Estimated by a model fitted to DFT

BeO (P63mc), As_O-V_O pair, q = -1, wurtzite / ML-estimated HSE06 / migration barrier 5.15 eV
ZnSe, interstitially diffusing Ge carrying total charge 0, zinc-blende / ML-predicted HSE06 / activation energy for migration 0.61 eV
3C-SiC, interstitial N in charge state -1 / ML-estimated HSE06 / migration energy 2.45 eV
monoclinic ZrO2, interstitially diffusing Mo [+1] / ML-r2SCAN / kinetic barrier to long-range diffusion 2.66 eV